# Neural-network predictions for materials that may not exist (not first-principles results)

Crystal	Symmetry	Functional	Reflectance (λ = 650 nm) [%]
trigonal WNb<sub>3</sub>Te<sub>2</sub>Se<sub>4</sub>S<sub>2</sub>	P3m1, No. 156	ML-r²SCAN+rVV10	36.0
orthorhombic LaPt<sub>2</sub>Ga<sub>5</sub>	Immm, No. 71	ML-r2SCAN	59.4